1. Dy2 In3 Ti4 (Cmce), (101) surface: ML-DFT (r2SCAN) surface energy 1.38 J/m²
2. Rb3Tm(PO4)2 (P21/m): ML-hybrid DFT (HSE06) (remark: 4f levels left out) predicted E_gap 6.74 eV